Estimates for ideal, clean interfaces

GeS(001)/PbTe(110) junction; ML-predicted r2SCAN+rVV10; W_sep: 0.35 J/m^2
RuAl(110) bonded to Ca-ended CaSnO3(010) (orthorhombic perovskite structure); ML-predicted r2SCAN+rVV10 (remark: this method failed a lab check: a work of adhesion's change between two substrates); W_sep: 1.15 J/m^2